Machine-learning estimates, not calculations

ML-r2SCAN+rVV10 gives Sn(100) on Sr-ended SrHfO3(101) (orthorhombic perovskite structure) (remark: this method failed a lab check: a work of adhesion's change between two substrates) an ideal work of separation of 0.78 J/m^2.

ML-r2SCAN+rVV10 gives P63/mcm Sc5Si3(0001) on Fm-3m RaF2(111) (remark: this method failed a lab check: work of separation) an ideal work of separation of 1.4 J/m^2.

ML-r2SCAN+rVV10 gives Ta2C(10-10) on a RbLuSe2(10-14) substrate (remark: this method failed a lab check: work of separation) an ideal work of separation of 1.35 J/m^2.

ML-r2SCAN+rVV10 predicts that MoB2(10-14) on a NdGa2(10-11) substrate has an ideal work of separation of 2.76 J/m^2.

ML-r2SCAN+rVV10 predicts that Pm-3m ThRh3(111) on P21/c MoO2(010) has an ideal work of separation of 2.51 J/m^2.

ML-r2SCAN+rVV10 gives Ir(001) on BaSO4(100) (baryte structure) (remark: this method failed a lab check: a work of adhesion's change between two substrates) an ideal work of separation of 0.7 J/m^2.

ML-r2SCAN+rVV10 gives P21/c Ag2SiS3(001) on Pm-3m BaSnO3(100) an ideal work of separation of 0.68 J/m^2.

ML-r2SCAN+rVV10 predicts that Co2MnGe(110) on a TaAs2(20-1) substrate has an ideal work of separation of 2.71 J/m^2.

ML-r2SCAN+rVV10 predicts that YGe(001) on a Co2MnGa(110) substrate has an ideal work of separation of 2.59 J/m^2.

ML-r2SCAN+rVV10 predicts that Im-3m Cr(110) on Pnma Fe3C(110) has an ideal work of separation of 4.38 J/m^2.

ML-r2SCAN+rVV10 predicts that YAg(110) on a Zr2Se(110) substrate has an ideal work of separation of 2.15 J/m^2.

ML-r2SCAN+rVV10 gives cubic CuI(110) on an Y3TaO7(100) substrate an ideal work of separation of 0.79 J/m^2.

ML-r2SCAN+rVV10 gives TiAlN2(110) [rock salt (100)] on a Ca4As2O(001) substrate (remark: this method failed a lab check: work of separation) an ideal work of separation of 0.82 J/m^2.

ML-r2SCAN+rVV10 predicts that InGaAs2(100) [zincblende (110)] on a Cs2PtCl6(110) substrate has an ideal work of separation of 0.24 J/m^2.

ML-r2SCAN+rVV10 predicts that LaSn3(100) on a NbO(100) substrate has an ideal work of separation of 2.58 J/m^2.

ML-r2SCAN+rVV10 gives Nb(100) on a Nb4O5(101) substrate an ideal work of separation of 3.15 J/m^2.